Estimates, from a fitted model

For each compound: ML-estimated Debye temperature θ_D [K]; ML-estimated atomic volume [Å³]
Pb0.13Sn0.87Se0.1Te0.9 192 31.6
CeIn2Ir (Cmcm) 183 22.4
ScAgGa 323 18.29
tin fluoride Sn5F13 223 16.19
intermetallic Mn2.75Sn1.25 272 16.33
molybdenum rhenium selenide Mo4Re2Se8 224 20.2
strontium platinum silicide SrPt4Si12 300 16.45
Dy2BMo3 280 17.98
Ti(WO4)2 336 16.56
Cs0.08K0.92I 125 45.2
Sr2CuTe0.94W0.06O6 390 12.47
barium platinum antimonide Ba5PtSb2 150 39.4
C0.99N0.01 1974 6.12
ZrRhIn4.8Ga0.2 241 21.0
ordered Ba5.5Ca0.5SbP4 206 33.4
NiS1.7Se0.3 387 15.86
Fe3Bi14 125 28.1
Nd0.98Bi0.0243Sb0.7857S1.21 265 24.8
Al18Sr3W2 378 19.27
lanthanum neodymium copper telluride La0.4Nd0.6Cu0.4Te2 208 29.2
copper cobalt selenide CuCo2Se4 254 17.50
LaSb2Au2 189 24.5
intermetallic ErBe13 885 9.48
CaCo2Sn2 (I4/mmm) 286 19.73